Values estimated by a neural network for possibly hypothetical materials:

compound  space group  case  functional  remark  result
Zn3Cr3Ge2Pd2O20  P-1  neutral O vacancy, O-rich  ML-r2SCAN  -  ΔE_f 1.30 eV
YRh contact on AlN(10-10)  -  -  ML-r2SCAN with HSE06 band edges  this method failed a lab check  Schottky barrier height for electrons 2.58 eV
cubic Mn7Ru  #229  -  ML-PBEsol  -  electrical resistivity at 300 K 41.4 μΩ-cm
hexagonal lithium metathiogermanate  #169  sulfur-site nitrogen  ML-DD-RSH-CAM  further charges may be stable  acceptor ionization energy (0/1−) 1.60 eV
junction between Ga0.75In0.25Sb and Ga0.25Al0.75As, strained to GaP (001)  -  -  ML-HSE06 with spin–orbit coupling  this method failed a lab check  conduction band offset E_c(Al0.75Ga0.25As) − E_c(In0.25Ga0.75Sb) 0.23 eV
orthorhombic CaNiIn2  #63  -  ML-r2SCAN, quasi-harmonic to first order  -  r²SCAN orientation-averaged coefficient of linear thermal expansion at room temperature 16.6 ×10⁻⁶ K⁻¹
triclinic CsRb2InTe6Cl6  #2  chlorine-site selenium  ML-r2SCAN+rVV10 with HSE06 band edges  further charges may be stable  acceptor ionization energy (0/1−) 0.57 eV
hexagonal Al6NiGa2  #189  -  ML-r2SCAN  -  plasma frequency 6.35 eV
tetragonal Sr2Cu3HfSi4  #115  -  ML-r2SCAN  -  formation energy -0.40 eV per atom
monoclinic Ca2MgPd2  #15  -  ML-r2SCAN  -  formation energy -0.63 eV per atom
KErTe2(10-14)/cubic ZnS(110) heterojunction  -  -  ML-r2SCAN+rVV10 with HSE06 band edges  4f levels left out  valence band offset E_v(KErTe2) − E_v(ZnS) 1.45 eV
crystalline Zr3WC4 on amorphous HfO2  -  -  ML-r2SCAN  a learned potential made the glass; this method failed a lab check  effective work function 4.03 eV